ML estimates for materials that may not exist

compound  symmetry  case  theory  remark  result
trigonal AcLaTl₂Te₂O₁₂  P-31c  -  ML-DFT-r2SCAN  -  predicted E_g (direct) 2.45 eV
orthorhombic Li₃Mg₂CuSb₃O₉  Cmc2₁  at T = 300 K  ML-DFT-r2SCAN  -  phonon frequency at which cumulative κ_lat reaches 50% of the total 46.4 cm⁻¹
monoclinic Mg₄Cu₂Ga₅  P2/m  -  ML-DFT-r2SCAN  -  optical reflectivity R at 550 nm 80.3 %
tetragonal Nb₄Zn₂AlSn  P4/mmm  -  ML-DFT-r2SCAN  -  CIELAB lightness L* 76.2
rhombohedral Mg₂Sc₁₅Ag₈Rh₃Au₆  R3m  -  ML-DFT-r2SCAN  -  light transmittance τ_v of a 10 nm layer 37.7 %
48.1Al₂O₃-37La₂O₃-14.8ZrO₂ glass (mol%)  -  -  ML-r²SCAN+rVV10  a learned potential made the glass  mean bond length ⟨d⟩ 2.181 Å
tetragonal Pd₉IrZn₂  P4/mmm  -  ML-DFT-r2SCAN  -  spin polarization at the Fermi level -20 %
Sr2LaPN4  I-4  -  ML-DFT-r2SCAN  -  cohesive energy 4.90 eV atom⁻¹
tetragonal Er₅Au₂Tl  I4/mcm  -  ML-DFT-r2SCAN  -  v_F,rms 2.36 ×10⁵ m/s
hexagonal GdNiZn  P-62m  -  ML-DFT-r2SCAN  -  interband contribution to ε_2 at 2 eV 18.2
Y6ZnSi3  Amm2  -  ML-DFT-r2SCAN  -  minimum plasma frequency 1.19 eV
tetragonal K₅Ca₂VBr₇F₅  I4/mmm  at T = 300 K  ML-r²SCAN+U  -  phonon frequency at which cumulative κ_lat reaches 50% of the total 40.6 cm⁻¹
SrAgZn10  Pmmm  -  ML-DFT-r2SCAN  -  interband contribution to ε_2 at 1 eV 40.0
orthorhombic Cs₂AgSrCl₅  Cmc2₁  -  ML-r²SCAN+rVV10  -  energy separation between the two highest valence bands 0.001 eV
orthorhombic CaZnAl₂  Pnma  -  ML-DFT-r2SCAN  -  interband contribution to ε_2 at 0.75 eV 34.5
monoclinic LiCl·2H₂O  P2₁/c  -  ML-DFT-r2SCAN  -  F_vib including zero-point energy at 200 K 169.6 meV/atom